# Neural-network predictions for known or invented materials (not calculations)

Task: estimate the ML-r²SCAN result for Ba3Ir2In2 [Cmmm].
Answer: E_form -0.4 eV per atom

Q: What does ML-r²SCAN give for an Y2NaS(10-17) slab [R-3m, #166]?
A: The vacuum work function is 2.9 eV.

Task: estimate the ML-HSE06+D3 result for Sr3SnSe4 [Pmc21, #26].
Answer: predicted VBM–CBM gap 1.1 eV

Task: estimate the ML-r²SCAN with HSE06 band edges result for interstitial Te in NiF2 [P42/mnm] (in the growth that favours it most) (remark: further charges may be stable).
Answer: ΔH_f (E_F = E_VBM + E_g/2) 6.2 eV

Task: estimate the ML-r²SCAN result for Fe4CoAg4 [I4/mmm, #139].
Answer: bulk modulus B 128 GPa

Q: What does ML-r²SCAN+U give for a NaCu3O2(10-11) slab [R-3m, #166]?
A: The IP is 3.9 eV.

Task: estimate the ML-r²SCAN result for the YAg/InGaAs2(001) interface.
Answer: interface energy -1.5 J m⁻²

Task: estimate the ML-r²SCAN result for non-crystalline Mo47W36B17 (remark: a learned potential made the glass).
Answer: energy of formation from the elements 0.2 eV per atom

Q: What does ML-r²SCAN+rVV10 with HSE06 band edges give for tetragonal AlInP2(112) [zincblende (110)] covered by orthorhombic Cr3C2(001) (remark: this method failed a lab check)?
A: The Schottky barrier to the conduction band is 0.8 eV.

Task: estimate the ML-r²SCAN result for 71.9SiO2·19.8Al2O3·8.4TiO2 glass (remark: a learned potential made the glass).
Answer: predicted electronic band gap taking tail states into account 3.3 eV

Q: What does ML-r²SCAN+U+rVV10 give for CuSi2O5 [P-43m]?
A: The E_form is -2.4 eV per atom.

Task: estimate the ML-r²SCAN result for a neutral missing O atom in Y2MnSnO6 [R3, #146] (O-rich).
Answer: defect formation enthalpy ΔH_f 4.8 eV

Task: estimate the ML-HSE06 result for TiTaO4 [C2/m, #12].
Answer: predicted VBM–CBM gap 1.9 eV

Task: estimate the ML-HSE06 result for In4Cu2Ge3Se8S [P-1, #2].
Answer: ε_inf 9

Q: What does ML-r²SCAN+D4 give for a P7S2IO14(112) slab [I4/mmm, #139]?
A: The surface energy is 0.2 J m⁻².

Task: estimate the ML-r²SCAN result for 49Y2O3·24Nb2O5·19Ta2O5·8La2O3 glass (remark: a learned potential made the glass).
Answer: static k value 21